crystal & space group & functional & universal anisotropy index \\
\hline
CeCl3F & C2/m & ML-r²SCAN+rVV10 & 3.4 \\